Surrogate-model predictions

{"formula": "rhombohedral Al2O3 (0001) with a monoclinic TiS3 (10-1) overlayer", "xc": "ML-r2SCAN+rVV10", "work of separation W_sep [J/m^2]": 0.5}
{"formula": "β-Ba2TiO4 (10-1) with a trigonal HfTe2 (0001) overlayer", "xc": "ML-r2SCAN+rVV10", "remark": "this method failed a lab check: work of separation", "work of separation W_sep [J/m^2]": 0.5}
{"formula": "cubic CoAl (110) with a L12 VIr3 (110) overlayer", "xc": "ML-r2SCAN+rVV10", "work of separation W_sep [J/m^2]": 5.1}
{"formula": "V-terminated VB2 (0001) covered by La (001)", "xc": "ML-r2SCAN+rVV10", "remark": "this method has passed no lab check, and failed one on pairs that react", "work of separation W_sep [J/m^2]": 2.8}